Estimated by a model fitted to DFT

{"compound": "K (110) coating on zircon-type YPO4 (100)", "method": "ML-r2SCAN+rVV10", "remark": "this method failed a lab check: a work of adhesion's change between two substrates", "work of separation [J/m²]": 0.6}